Estimates, from a fitted model

# ML-estimated Vickers hardness [gigapascals]
TiB1.8Si1.2Ir4 | 14
Tb13Fe3O24 | 9
Ca5Bi3Ir2Pd3 | 2.8
NbP2 | 11
Ti2Cr3 | 6.7
Mn3CoSi0.03Ge0.97 | 7.3
Mn2.61Pd0.05Rh5B2 | 6.1
Sr3.2Ca0.8Ge4In3 | 2.7
Mg4Co7 | 3.3
Er4Mn5SO17 | 10
Ga0.3B0.7N | 27
Pt5.25Ir0.75 | 0.9
Cu0.04Sn0.85Bi0.035Sb0.12Pt0.96 | 6.0
Zr0.672Nd0.448Ir0.98Sb0.9 | 6.4
La2O | 2.7
MnO4 | 1.8
SnAu3 | 2.0
BIr2Nb4Pb2 | 6.9
Pd0.15Co0.85P0.95 (I4_1md) | 9
Rh5Ir0.94Mg0.06 | 1.4
NaTl4PH2O10 | 2.9
PrCoS | 4.6
Ag2MnZn3Ga2S8 | 2.7
NbGa0.65Si1.35 | 9
Cd5Sc5Si6In12Fe4 | 4.1
BaGdZn2As3 | 3.2
NdO2 | 6.9
Ru2B | 11
AlSiW | 10
Mn0.3Co0.7Ge (P2_13) | 7.1
C5Ru4 (Pbam) | 19
BaP4 | 3.0